Output of a DFT surrogate for real and hypothetical materials

[ML-r2SCAN] Ca2CoIr4Ge2 (#139): plasma frequency = 2.9 eV
[ML-r²SCAN+rVV10] BL MnTe2 (remark: this method failed a lab check): energy per unit area required to separate the layers = 0.38 J m⁻²
[ML-r²SCAN+rVV10 with HSE06 band edges] CdInSbTe (#160), Li_Cd defect, in the growth environment that most promotes this defect (remark: further charges may be stable): defect formation energy at mid-gap = 0.5 eV
[ML-HSE06 on a learned potential's paths] ordered GaAs0.5P0.5 (#115), Ga vacancy migration, ion charge: 3, path: the easiest: migration energy barrier = 1.9 eV
[ML-r²SCAN+rVV10 with HSE06 band edges] Cmcm ScGe2(010) on Im-3 CoSb3(110) (remark: this method failed a lab check): n-type barrier height = 0.6 eV
[ML-HSE06+SOC] InxGa1−xAs (x = 0.6875)/Hg0.3125Zn0.6875S0.5Se0.125Te0.375 grown on GaSb(001) (remark: this method failed a lab check): electron barrier from In0.6875Ga0.3125As into Hg0.3125Zn0.6875S0.5Se0.125Te0.375 = 0.5 eV
[ML-r2SCAN] W6RuC7 (#194): modulus of rigidity (G) = 249 GPa
[ML-HSE06+SOC] Al0.5Ga0.5Sb/In0.5625Al0.4375As on InP(001) (remark: this method failed a lab check): hole barrier from Al0.5Ga0.5Sb into In0.5625Al0.4375As = 0.9 eV